* orthorhombic Ta₅Rh₆Mg [Immm, orthorhombic]: ML-r2SCAN minimum principal-axis bare plasma energy ħω_p,min 2.58 eV
* monoclinic AsCOI₂ [C2/c, monoclinic], carbon-site boron: ML-r²SCAN+rVV10, against HSE06's band edges distance of the deepest charge transition level from the closer band edge 0.79 eV
* La4Te3 [R-3m]: ML-optB86b-vdW D_calc 6.28 g/cm³
* monoclinic CuO₂Hg [Cc, monoclinic]: ML-r²SCAN+SOC conduction-band spin splitting Δc 0.8 meV
* monoclinic Sc₆SnSe₅ [C2/m, monoclinic]: ML-r2SCAN longitudinal wave velocity 5.30 km s⁻¹
* AcNd7Mn8F56 [P21/c]: ML-r²SCAN+U (remark: 4f moments left out) logarithmic volume derivative of the magnetic moment 0.04
* monoclinic Li₂Mg₃V₃SiIr [Cc, monoclinic]: ML-r2SCAN lowest plasmon energy ħω_pl 15.6 eV
* tetragonal Ca₈PrZn₇Pt₃ [P4mm, tetragonal]: ML-r2SCAN shear sound velocity 2.06 km s⁻¹
* In2Si2S7 [Fd-3m]: ML-r2SCAN estimated hydrostatic deformation potential of the gap (dE_g/dlnV) -3.08 eV
* hexagonal CaSc₂Rh [P6₃/mmc, hexagonal]: ML-r2SCAN Im ε_inter at ħω = 1.25 eV 21.3
* monoclinic Ga₄BaSe₇ [Pc, monoclinic]: ML-r²SCAN and r²SCAN+rVV10 electronic contribution to the polarizability 48.2 Å³ per formula unit
* rhombohedral Sr₂MnIr₃ [R3̄m, rhombohedral]: ML-r2SCAN logarithmic volume derivative of the magnetic moment 0.58